# Neural-network predictions for materials that may not exist

VMn(PO₄)F₂ (space group P4/nmm, no. 129) by ML-r2SCAN+U (remark: without LO-TO splitting) → ω_max(Γ) 1108 cm-1
rubidium cobalt trichloride (space group P6₃/mmc, no. 194) by ML-r2SCAN+U (remark: without LO-TO splitting) → ω_max(Γ) 290 cm-1
BaGaAlO₄ (barium gallium aluminum oxide) (space group P6₃, no. 173) by ML-DFT-r2SCAN (remark: without LO-TO splitting) → ω_max(Γ) 899 cm-1
MoGe (molybdenum germanide) (space group P6̄m2, no. 187) by ML-DFT-r2SCAN (remark: without LO-TO splitting) → ω_max(Γ) 276 cm-1
Ba₂(BO₃)F (space group P3̄m1, no. 164) by ML-DFT-r2SCAN (remark: without LO-TO splitting) → ω_max(Γ) 1229 cm-1
BaNi₂S₂ (barium nickel sulfide) (space group I4/mmm, no. 139) by ML-DFT-r2SCAN (remark: without LO-TO splitting) → ω_max(Γ) 325 cm-1
AgIn₂S₄ (silver indium sulfide) (space group P4̄2m, no. 111) by ML-DFT-r2SCAN (remark: without LO-TO splitting) → ω_max(Γ) 326 cm-1
RbGa₃Te₄ (rubidium gallium telluride) (space group P2/m, no. 10) by ML-r2SCAN+rVV10 (remark: without LO-TO splitting) → ω_max(Γ) 263 cm-1
Mn₆FeO₈ (manganese iron oxide) (space group P1, no. 1) by ML-r2SCAN+U (remark: without LO-TO splitting) → ω_max(Γ) 552 cm-1
La4SiSnGe5 (space group Immm) by ML-DFT-r2SCAN (remark: without LO-TO splitting) → ω_max(Γ) 307 cm-1
Ba₂NbOS₃ (space group Immm, no. 71) by ML-DFT-r2SCAN (remark: without LO-TO splitting) → ω_max(Γ) 501 cm-1
LaInB₃P₉ (space group P4̄3m, no. 215) by ML-r2SCAN+rVV10 (remark: without LO-TO splitting) → ω_max(Γ) 729 cm-1
InCrF₆ (indium chromium fluoride) (space group P31m, no. 157) by ML-DFT-r2SCAN (remark: without LO-TO splitting) → ω_max(Γ) 635 cm-1
ZnSrHf₂S₆ (zinc strontium hafnium sulfide) (space group Pmc2₁, no. 26) by ML-r2SCANh (remark: without LO-TO splitting) → ω_max(Γ) 403 cm-1
Tl3Ag3Ge5Pd2S14 (space group Pca21) by ML-DFT-r2SCAN (remark: without LO-TO splitting) → ω_max(Γ) 425 cm-1
Ca₂Mg₃Nb₁₀O₃₀ (calcium magnesium niobium oxide) (space group P1, no. 1) by ML-r2SCAN+U (remark: without LO-TO splitting) → ω_max(Γ) 926 cm-1
Ba₃Ca₉S₈O₄ (space group Pc, no. 7) by ML-r2SCAN0 (remark: without LO-TO splitting) → ω_max(Γ) 472 cm-1
ordered GeTe₀.₄S₁.₆ (space group P4̄, no. 81) by ML-r2SCAN+rVV10 (remark: without LO-TO splitting) → ω_max(Γ) 418 cm-1
BiCoCl6 (space group P-1) by ML-r2SCAN+U (remark: without LO-TO splitting) → ω_max(Γ) 323 cm-1
SrCaTa₂O₇ (strontium calcium tantalum oxide) (space group Immm, no. 71) by ML-DFT-r2SCAN (remark: without LO-TO splitting) → ω_max(Γ) 893 cm-1
YCuO₂ (yttrium copper oxide) (space group Immm, no. 71) by ML-DFT-r2SCAN (remark: without LO-TO splitting) → ω_max(Γ) 666 cm-1
InAsS (space group Pnma, no. 62) by ML-DFT-r2SCAN (remark: without LO-TO splitting) → ω_max(Γ) 313 cm-1
Er(SeO₃)Cl (space group Pnma, no. 62) by ML-DFT-r2SCAN (remark: without LO-TO splitting) → ω_max(Γ) 889 cm-1
Sr2La3Nb3O14 (space group C2) by ML-DFT-r2SCAN (remark: without LO-TO splitting) → ω_max(Γ) 812 cm-1